# Output of a DFT surrogate for known or invented materials

| Formula | Space group | Case | Method | Remark | Result |
|---|---|---|---|---|---|
| CoSi₂–α-Ga₂O₃(11-20) interface | - | - | ML-r²SCAN with HSE06 band edges | this method failed a lab check | p-type Schottky barrier 4.32 eV |
| HgBr₂ | P-1 | - | ML-r²SCAN + spin-orbit coupling | - | valence-band spin splitting Δv 0.00 meV |
| pyrochlore Tb₂Zr₂O₇ | - | - | ML-DFT-r2SCAN | - | cell volume per atom 13.3 A^3/atom |
| CuPO4 | Pnma | at 300 K | ML-r²SCAN+U | - | wave-like tunneling share of κL in percent 4.0 |